Machine-learning estimates, not calculations

ML-predicted r2SCAN+rVV10 run on Ir (001)–ZrN (110) (rock salt structure) interface (remark: this method has passed no lab check, and failed one on pairs that react) finished: ideal work of separation (W_sep) = 4.78 J/m^2
ML-predicted r2SCAN+rVV10 run on SmRh (111) on top of Pt2Si (100) finished: separation work = 3.18 J/m^2